Calculated results with some random noise added

monoclinic HfO2 in P21/c, S on O's site next to Zr on Hf's site by approximate DFT-HSE06 => trap level E$_t$ − E$_v$ (0/-1) 5.77 eV